Output of a DFT surrogate for real and hypothetical materials (not simulated directly).

| compound | method | interface energy [J/m²] |
|---|---|---|
| Sc3RuC4 on BAs(001) | ML-r2SCAN | 0.08 |